Estimates, from a fitted model

For each compound: ML-estimated band gap [electron volts]; ML-estimated static dielectric constant ε(0); ML-estimated enthalpy of formation from the elements [eV/atom]; ML-estimated melting point [kelvin]; ML-estimated volume per atom [Å³ per atom]
PbZr0.43Ti0.57O3: 3.60 333 -2.59 1472 13.5
Ge1.88Ti0.12O3: 3.15 11.2 -1.80 1057 14.4
orthorhombic K2BaP2As0.3S5.7 (space group Pna2_1): 3.20 8.7 -1.17 971 27
Rb3Sb0.4Bi1.6Cl9 (space group P321): 2.80 12.3 -1.56 853 32
Sb0.7Ge0.3Se1.9: 1.18 49.5 -0.24 815 27
CaCl1.88Br0.12: 7.43 6.4 -2.74 1035 28
Sr8Al10Bi12O41: 3.15 21.9 -2.47 1458 14.4
RbTi0.33Mo1.67O6: 2.90 15.0 -2.21 1101 15.9
AgGa0.9In0.1Se2: 1.72 9.8 -0.51 1118 25
TlLaSe3: 1.30 23.7 -1.27 1154 29
Ba7Dy2In3Sb3Te19: 1.06 22.7 -1.18 1149 35
Mn7H4P6Se24: 2.15 10.6 -0.41 893 23
Sn0.97Pd0.03F2: 3.92 16.0 -2.31 521 17.8
Sc0.05Lu0.95Fe2O4: 0.52 19.9 -2.40 1811 12.3
CaTaN0.9P0.1O2: 2.22 64 -2.61 2035 12.6
K2Ti0.1Ge0.9F6: 6.24 6.4 -3.02 811 14.5
Ba3GeSb4Se11: 1.30 23.3 -0.93 1019 30
AgBaF4: 2.39 8.3 -2.75 1097 16.9
Cs3Ta2AsF11: 2.95 7.9 -3.14 743 20
K2PdBr3.89Cl0.11: 1.75 5.3 -1.41 729 34
Cu1.79Ni0.21O: 2.41 7.8 -0.65 1447 12.5
CuInS1.74Se0.26: 1.34 11.5 -0.59 1273 21
Ga0.45Sb1.55Se0.3: 0.57 26.7 -0.21 816 29
Na2MnGeS4: 2.74 8.3 -1.02 1092 23
InTmAg0.7Cu0.3Se3.5: 1.50 13.4 -1.07 1247 25
Tb(AgTe)3: 0.60 17.1 -0.64 1217 27
Cr0.98Ga0.02GeTe3: 0.38 15.9 -0.28 1014 28
Fe2SI2O11: 2.34 11.6 -1.06 864 13.8
Cd0.07Pb0.93I2: 2.45 20.4 -0.60 664 41
Tl3Co0.01Fe1.99S4: 0.81 23.6 -0.49 983 24
DyPtNbO6: 2.33 18.1 -2.49 1931 12.3
Al0.2Cd0.55Sb0.45Te0.8: 0.99 18.8 -0.36 959 31